Estimated by a model fitted to DFT

We ran ML-predicted r2SCAN+rVV10 on P63/mmc Re(0001) on Fm-3m TaC(100) and found that its work of separation W_sep is 3.59 J m⁻².
We ran ML-predicted r2SCAN+rVV10 on P-62m Pt2Ge(11-21) on I4/mmm NbGa3(101) and found that its work of separation W_sep is 3.05 J m⁻².
When a film of hexagonal Ta₅N₆(0001) on rhombohedral NaNO₃(0001) is calculated with ML-predicted r2SCAN+rVV10 (remark: this method failed a lab check: work of separation), the work of separation W_sep is 3.02 J m⁻².
We ran ML-predicted r2SCAN+rVV10 on a film of tetragonal Ir₃Si(101) on monoclinic CuNbO₃(021) (remark: this method failed a lab check: work of separation) and found that its work of separation W_sep is 1.67 J m⁻².
When Fm-3m NiSi2(111) on F-43m ZnS(110) is calculated with ML-predicted r2SCAN+rVV10 (remark: this method failed a lab check: work of separation), the work of separation W_sep is 0.74 J m⁻².
We ran ML-predicted r2SCAN+rVV10 on a film of tetragonal TaAs(103) on oP₁₀-CrB₄(100) and found that its work of separation W_sep is 3.33 J m⁻².
We ran ML-predicted r2SCAN+rVV10 on I4/mcm Ta2Ni(101) on P4/mbm Nb3B2(100) and found that its work of separation W_sep is 4.75 J m⁻².
When P63/mmc NiAs(10-10) on Fm-3m Cs2GeF6(110) is calculated with ML-predicted r2SCAN+rVV10 (remark: this method failed a lab check: work of separation), the work of separation W_sep is 0.18 J m⁻².